Surrogate-model predictions

Q: What does ML-estimated r2SCAN+rVV10 give for Sc2Te3 (001)/ZnGa2O4 (110)?
A: The ideal work of separation (W_sep) is 1.2 J m⁻².

Q: What does ML-estimated r2SCAN+rVV10 give for P213 PtAl(110) on I4/mmm TiAl3(001)?
A: The ideal work of separation (W_sep) is 3.6 J m⁻².

Task: estimate the ML-estimated r2SCAN+rVV10 result for CuScS2 (11-20)/cubic SrZrO3 (110).
Answer: ideal work of separation (W_sep) 1.2 J m⁻²

Task: estimate the ML-estimated r2SCAN+rVV10 result for Ce(111) on VC(001) (rock salt structure) (remark: this method has passed no lab check, and failed one on pairs that react).
Answer: separation work 2.9 J m⁻²

Task: estimate the ML-estimated r2SCAN+rVV10 result for HoTl (110)/TcP3 (100) (remark: this method failed a lab check: work of separation).
Answer: ideal work of separation (W_sep) 2.3 J m⁻²

Q: What does ML-estimated r2SCAN+rVV10 give for Ca (111)/DyCl3 (001) (remark: this method failed a lab check: work of separation)?
A: The ideal work of separation (W_sep) is 1.4 J m⁻².

Q: What does ML-estimated r2SCAN+rVV10 give for ThNi2 (10-11)/NbAs (101)?
A: The ideal work of separation (W_sep) is 3 J m⁻².

Task: estimate the ML-estimated r2SCAN+rVV10 result for Mg (0001)/MoO3 (100) (remark: this method failed a lab check: work of separation).
Answer: ideal work of separation (W_sep) 3 J m⁻²

Task: estimate the ML-estimated r2SCAN+rVV10 result for P-3m1 SiTe2(0001) on P-3m1 MgBe2N2(0001) (remark: this method failed a lab check: work of separation).
Answer: ideal work of separation (W_sep) 0.4 J m⁻²

Task: estimate the ML-estimated r2SCAN+rVV10 result for Au (110)/ZnGa2Te4 (001) (remark: this method failed a lab check: work of separation).
Answer: ideal work of separation (W_sep) 1.5 J m⁻²

Q: What does ML-estimated r2SCAN+rVV10 give for ScPd3 (100)/TiO2 (112) [I41/amd] (remark: this method failed a lab check: work of separation)?
A: The ideal work of separation (W_sep) is 1.9 J m⁻².

Task: estimate the ML-estimated r2SCAN+rVV10 result for K3AuO (110)/InNbO4 (010).
Answer: ideal work of separation (W_sep) 0.4 J m⁻²

Task: estimate the ML-estimated r2SCAN+rVV10 result for AuSn4 (010)/Cu (100).
Answer: ideal work of separation (W_sep) 2.1 J m⁻²

Task: estimate the ML-estimated r2SCAN+rVV10 result for Mo2N (001)/DyNiSb (110) (remark: this method failed a lab check: work of separation).
Answer: ideal work of separation (W_sep) 2.6 J m⁻²

Task: estimate the ML-estimated r2SCAN+rVV10 result for Ca3PN (110)/cubic CsPbBr3 (110).
Answer: ideal work of separation (W_sep) 0.6 J m⁻²

Q: What does ML-estimated r2SCAN+rVV10 give for Fm-3m ThGe(100) on Fm-3m ErSb(100)?
A: The ideal work of separation (W_sep) is 1.7 J m⁻².